All values below are estimates from a machine-learned model of what the named method would give, not calculations or measurements. Some random noise has been added.

Within the ML-HSE06 approximation, the association energy (energy released on pairing, with all species neutral) for a pair of adjacent defects in θ-Al2O3 comprising Ru on the Al sublattice and a vacancy on the Al sublattice takes the value 2.71 eV.
Note on the nearest-neighbour pair of Ga substituting for Sc and a vacant Sc site in bixbyite Sc2O3: pair stabilization energy (energy saved by combining two neutral defects into a neutral complex) with ML-HSE06 is -0.26 eV.
The ML-HSE06 number for the binding energy of the O_Se substitutional defect in the first coordination shell of the Pt-on-Mo substitution in monolayer MoSe2 (remark: all defects neutral) is about 0.49 eV.
For Bi occupying one As site directly beside substitutional Si on the B site in zinc-blende BAs, the association energy (energy released on pairing, with all species neutral) at the ML-HSE06 level of theory is 0.00 eV.
If you need the association energy (energy released on pairing, with all species neutral) for a pair of adjacent defects in ZnO (P63mc) comprising C occupying one O site and substitutional As on the Zn site, ML-HSE06 gives about 4.01 eV.
With exchange and correlation described by ML-HSE06, the pair stabilization energy (energy saved by combining two neutral defects into a neutral complex) for C at a site normally held by O next to one vanadium atom in place of a host Sn atom in SnO2 is about 1.72 eV.
Modelling the nearest-neighbour configuration of the Cd_B substitutional defect and an interstitial Ta atom in cubic BN with ML-HSE06, one finds that the defect-pair binding energy (all species neutral, positive for attraction) is about 4.2 eV.
When the Fe_Ge substitutional defect and Au on the Ge sublattice in adjacent positions in the rutile GeO2 lattice is treated with ML-HSE06, the pair binding energy (energy of the isolated neutral defects minus that of the neutral pair) is 0.7 eV.
The binding energy (energy released when two neutral defects form a neutral pair) for the nearest-neighbour pair of one W atom in an interstitial position and the Cu interstitial in bixbyite Sc2O3, according to ML-HSE06, is 0.4 eV.
The ML-HSE06 functional places the binding energy for a single P atom replacing Al paired with a single Hf interstitial at nearest-neighbour distance in LaAlO3 (remark: all defects neutral) at about 1.5 eV.
